Estimates, from a fitted model

Columns: ML-estimated formation energy [eV/atom]; ML-estimated T_m [K]
Br₂O₅: 0.03, 380
F₉FeHg₂ORb₄: -2.32, 880
CsReS₄: -0.72, 910
O₂Sm₂V: -2.53, 2100
BrO₄Rb: -0.50, 560
GdHg₂: -0.53, 1300
Ru₃Zr: -0.30, 2200
As₂Cu₄H₂O₁₂Si: -1.41, 1100
Si₄Te₃: -0.12, 990
TaC0.931O0.049: -0.77, 3800
F₆Na₂Pd: -2.23, 790
BiK: -0.44, 820
N₆Rh: 0.69, 500
Cl₉Cs₅Pb₂Se₄: -1.39, 680
NbFe2Ge: -0.29, 1800
MnV3Se4: -0.90, 1700